Surrogate-model predictions

When Ge migration by the interstitial mechanism in WSe2 in P63/mmc (bulk 2H, charge 0) is calculated with estimated r2SCAN, the migration enthalpy is 1.08 eV. We ran ML-estimated r2SCAN on N(i) in charge state -1 in HfO2 in P21/c (monoclinic) and found that its diffusion barrier is 2.1 eV. We ran surrogate r2SCAN on As_Se–V_Se pair with charge 0 in zinc-blende ZnSe and found that its migration energy is 1.97 eV. When the B interstitial, q = -1 in ZrO2 in P42/nmc (tetragonal) is calculated with estimated r2SCAN, the energy barrier for diffusion (excluding formation) is 1.62 eV.